Sn2MgO2BrCl (Cm) was studied in ML-r²SCAN+rVV10 shifted to the HSE06 gap, where its optical anisotropy Δn (589 nm) equals 0.154. Within ML-r²SCAN with HSE06 band edges, an arsenic vacancy in CaAs2Se4 (R-3m) (remark: further charges may be stable) is found to have a (0/-) defect level below the bottom of the conduction band of 1.04 eV. Gd2CrC3 (Pbam) was studied in ML-r²SCAN, where its lowest plasmon energy equals 14.9 eV. Tm6CoZn5 (Cmmm) was studied in ML-r²SCAN (remark: 4f moments left out), where its magnetic moment equals 0.001 Bohr magnetons per atom. PtCu2Zn8 (Imm2) was studied in ML-r²SCAN, where its lowest plasmon energy equals 13.1 eV. IrAs3S6 (P21/m) was studied in ML-r²SCAN+rVV10, where its bandgap calculated with spin–orbit coupling (SOC) equals 0.67 eV. Within ML-r²SCAN+rVV10, CsK2BP2 (C2/c) is found to have a cohesion energy of 3.20 eV/atom. Within ML-r²SCAN, HoTiGa14Sn3 (C2/c) is found to have a R(633 nm) of 74.2 %. Ca3Ni4Sb2O12 (C2/c) was studied in ML-r²SCAN+U, where its largest local spin moment inside an integration sphere equals 1.70 μB. Within ML-r²SCAN, La4IrSi (P21/m) is found to have a lowest free-carrier plasma energy of 1.85 eV. LaPd3 (P2/m) was studied in ML-r²SCAN, where its theoretical density equals 10.2 g/cm3. Within ML-r²SCAN, CaAl2GeB9Ir3 (P6/mmm) is found to have an abs. cross section per particle volume (small sphere in water, 400–700 nm) of 13.1 μm²/μm³.